These calculated values have been blurred a little, so none is exact

## orthorhombic Si2N2O, Pd(i)^+1, unpaired electrons: 1
approximate r2SCAN results
hopping barrier for long-range diffusion (along [0 0 1]): 0.2 eV

## zinc-blende GaAs, nearest-neighbour configuration of Zn substituting for Ga and Si on the As sublattice
approximate HSE06 results
energy gain upon Si_As(-1) + Zn_Ga(-1) + h⁺ → Si_As–Zn_Ga(-1): 0.03 eV

## Si in Fd-3m, substitutional N on the Si sublattice diffusing with a Si vacancy, q = -1, diamond-cubic, unpaired electrons: 2
approximate r2SCAN results
migration enthalpy (in all three dimensions): 2.56 eV

## 4H-SiC, nearest-neighbor pair of a missing carbon atom and phosphorus replacing a silicon atom
approximate HSE06 results
association energy for P_Si(+1) + v_C(-2) → P_Si–v_C(-1): 2.09 eV

## hexagonal GaN, S_N substitution beside Mg substituting for Ga
approximate HSE06 results
binding energy of the neutral pair: 3.69 eV

## monoclinic HfO2 in P21/c, Ti replacing a Hf atom paired with the O vacancy
approximate HSE06 results
transition level above valence band (+2/+1): 3.28 eV

## garnet Y3Al5O12, Ti interstitial carrying total charge +4
approximate r2SCAN results
remark: In r2SCAN a form with the displaced host atom further from the guest, or the host further rearranged, lies up to 0.2 eV below the lowest compact form
diffusion barrier (in all three dimensions): 1.06 eV

## cuprite Cu2O, Cl interstitial in the -1 charge state
approximate r2SCAN results
remark: The lowest form's or the saddle's largest moves, in the smaller cell and then in HSE06, add up to over 0.8 Å, so HSE06's value is less sure
long-range migration barrier (in all three dimensions): 0.07 eV